## Zn₇CdFe₂₄N₈(100) surface (space group Pm3̄m)
ML-r2SCAN results
surface energy σ: 1.56 J m⁻²

## Pb₀.₅Ca₀.₅HfO₃/KTaO₃ heterojunction, strained to LaInO₃ (001)
an ML model of a dielectric-dependent hybrid + spin-orbit coupling results
remark: this method failed a lab check
valence band offset Ev(Ca₀.₅Pb₀.₅HfO₃) − Ev(KTaO₃): 0.80 eV

## SrBr₂ (space group Pnma), migration of the bromine interstitial, ion charge: -1, path: the easiest
ML-HSE06 on a learned potential's paths results
migration barrier: 0.01 eV

## V₃Ta deposited on HfO₂, interfacial oxygen 4.5 nm⁻²
ML-r2SCAN results
remark: a learned potential made the glass; this method failed a lab check
eWF: 3.92 eV

## LiZnAs (space group P4/nmm)
ML-r2SCAN results
shear modulus μ: 33.2 GPa

## Nb₂V₇RuO₂₅ (space group P31c)
ML-r2SCAN+rVV10 results
static relative permittivity: 26.1

## Fe2Sn (space group I4/mmm), (001) surface
ML-RPBE results
surface energy σ: 0.57 J m⁻²

## Ca(AsF₆)₂ (space group P4̄), fluorine vacancy (V_{F})
ML-HSE06 results
remark: further charges may be stable
acceptor level (0/−) above Ev: 5.32 eV

## glassy ITZO (In:Sn:Zn = 75:18:7)
ML-r2SCAN+rVV10 results
remark: a learned potential made the glass
ΔE_form: -1.76 eV atom⁻¹

## LaTb₃Sc₃Ta₃O₁₈(11̄1) surface (space group P1̄)
ML-r2SCAN results
remark: 4f levels left out
valence band maximum below the vacuum level: 6.54 eV

## PbSi₉O₂₀ (space group I4̄)
ML-r2SCAN results
high-frequency dielectric constant ε∞ (r2SCAN): 2.34

## Zr₂InSiBi (space group Cm)
ML-PBEsol + spin-orbit coupling results
ρ(300 K): 39.6 uOhm cm

## glassy Si₂₂.₂W₁₁.₉O₃₇.₆N₂₈.₃
ML-r2SCAN with HSE06's shift results
remark: a learned potential made the glass; this method failed a lab check
estimated Tauc gap energy ET: 3.45 eV

## K₂SnSi₆O₁₅ (space group P1̄)
ML-r2SCAN+U results
bulk modulus B: 55 GPa

## Ca₄Mo₂O₉ (space group P3̄c1)
ML-r2SCAN results
bulk modulus B: 124 GPa

## BaMgO₂ (space group Fmmm)
ML-r2SCAN results
estimated band-gap energy: 3.27 eV

## Zn(0001)/La-terminated La₂SiO₅(010)
ML-r2SCAN+rVV10 results
remark: this method failed a lab check
ideal work of separation: 0.67 J m⁻²

## K₂PdO₂ (space group Immm), palladium self-interstitial (Pdᵢ)
ML-r2SCAN with HSE06 band edges results
remark: further charges may be stable
acceptor level (0/−) above Ev: 2.35 eV

## NaTmCr₄S₈ (space group P1)
ML-HSE06 results
remark: 4f levels left out
estimated band-gap energy: 2.13 eV

## CsLiUCl₆ (space group P312)
ML-r2SCAN+U+rVV10 results
remark: without LO-TO splitting
maximum zone-center phonon frequency (no LO-TO splitting): 327 cm^-1

## Zn₄MgSc₂Si₃O₁₄(010) surface (space group P2₁/c)
ML-r2SCAN results
surface energy σ: 1.15 J m⁻²

## SrVSiO₅ (space group C2/c), oxygen vacancy (Vac_{O})
ML-r2SCAN with HSE06 band edges results
remark: further charges may be stable
donor level (+/0) above Ev: 2.36 eV

## Ta3Te4 (space group P63/m), (11-20) surface
ML-r2SCAN+rVV10 results
electron work function: 4.48 eV

## As₂Se₃ (space group P2₁/c), arsenic-site indium (In_{As})
ML-r2SCAN+rVV10 with HSE06 band edges results
remark: further charges may be stable
acceptor level (0/−) above Ev: 1.60 eV

## Fm-3m PtIn2(111) on Fdd2 Y3Ge5(010)
ML-r2SCAN+rVV10 results
remark: this method failed a lab check
ideal work of separation: 1.54 J m⁻²

## In₀.₃₁₂₅Al₀.₆₈₇₅As₀.₄₃₇₅Sb₀.₅₆₂₅/In₀.₆₈₇₅Al₀.₃₁₂₅As₀.₇₅Sb₀.₂₅ heterojunction, strained to GaSb (001)
ML-HSE06 + spin-orbit coupling results
remark: this method failed a lab check
valence band offset Ev(In₀.₃₁₂₅Al₀.₆₈₇₅As₀.₄₃₇₅Sb₀.₅₆₂₅) − Ev(In₀.₆₈₇₅Al₀.₃₁₂₅As₀.₇₅Sb₀.₂₅): 0.03 eV

## Ca₂S₃Ga₉ (space group C2/c)
ML-r2SCAN results
bare plasma frequency ωpl: 2.95 eV

## glassy germanium-tellurium-selenium (10 at.% Ge, 51 at.% Te and 39 at.% Se)
ML-r2SCAN+rVV10 results
remark: a learned potential made the glass
elastic modulus (E): 16.9 GPa

## interface between LaN₀.₇₈O₀.₃₃ and ML MoSe₂
ML-r2SCAN with hybrid band edges results
remark: a learned potential made the glass; this method failed a lab check
conduction band offset (CBO, La₁O₀.₃₃N₀.₇₈ minus MoSe₂): 1.47 eV

## Li₅UNiOF₁₀ (space group R3)
ML-HSE06 results
estimated band-gap energy: 3.95 eV

## 2L-AgCN₂H₃
ML-r2SCAN+rVV10 results
remark: this method failed a lab check
W_sep: 0.357 J m⁻²

## In₂Ga₂Mg (space group I4/mmm)
ML-r2SCAN results
estimated band-gap energy: 0.00 eV